# A fitted model's guesses for real and hypothetical materials (not first-principles results)

Cu6SnWS8 in F-43m by ML-hybrid DFT (HSE06) → predicted band gap 1.52 eV
Be/InGaP2(110) Schottky junction by ML-DFT (r2SCAN) → areal energy density of the interface 1.58 J m⁻²
Cs2Ni3S4 in P6_3/mmc, H_i defect by ML-hybrid DFT (HSE06) (remark: further charges may be stable) → (0/−) acceptor level above the valence band 1.76 eV
Zn3Hf on amorphous HfSiO4 by ML-DFT (r2SCAN) (remark: a learned potential made the glass) → unrelaxed work of adhesion 0.89 J m⁻²
Ti4Ni2Ga5 in P2/m by ML-DFT (r2SCAN) → heat of formation -0.46 eV/atom
Na8PtNb7O24 in R3, single Nb ↔ Pt site swap, charge: 0 by ML-DFT (r2SCAN) → formation energy of a close antisite pair -0.02 eV
MgCdP2O7 in C2 by ML-DFT (r2SCAN) → static dielectric constant κ 8.7
a-Te0.49Ga0.38Se0.13 by ML-r2SCAN with HSE06's shift (remark: a learned potential made the glass; this method failed a lab check) → predicted Tauc gap 1.05 eV
InGeSe in R-3m, V_Se defect by ML-r2SCAN+rVV10 with HSE06 band edges (remark: further charges may be stable) → (0/−) acceptor level above the valence band 0.76 eV
copper zinc germanium selenide (Cu2ZnGeSe4) in I-42m, Pr replacing Cu, in the growth that favours it most by ML-r2SCAN with HSE06 band edges (remark: further charges may be stable) → formation energy with the Fermi level at midgap 2.81 eV
Zn2In5Ag4Au20 in P6_3/mmc by ML-DFT (r2SCAN) → G-modulus 21.8 GPa
crystalline HfV on top of a-ZrO2, with 7 O/nm² at the interface by ML-DFT (r2SCAN) (remark: a learned potential made the glass) → unrelaxed work of adhesion 3.44 J m⁻²
Sc6PdRu5 in Immm by ML-DFT (r2SCAN) → plasma frequency 5.75 eV
V2Se9(110) with an Au(100) overlayer by ML-r2SCAN+rVV10 with HSE06 band edges (remark: this method failed a lab check) → Schottky barrier height for electrons 0.79 eV
titanium in P6_3/mmc, dilute solid solution of silicon by ML-DFT (r2SCAN) → E_sol relative to the pure solute element -1.37 eV
CaMg2Sb2(0001)/SrCaGe(001) interface by ML-r2SCAN+rVV10 (remark: this method failed a lab check) → ideal work of separation 1.08 J m⁻²